| Formula | Symmetry | System | Theory | Remark | Charge-state transition level (0/−1) under the CBM [eV] |
|---|---|---|---|---|---|
| tetragonal Ag2InYSe4 | I-4 | vacancy on the Ag sublattice | ML-DD-RSH-CAM | further charges may be stable | 1.7 |
| hexagonal InGaO3 | P63/mmc | F-on-O substitution | ML-r2SCAN with HSE06 band edges | further charges may be stable | 0.0 |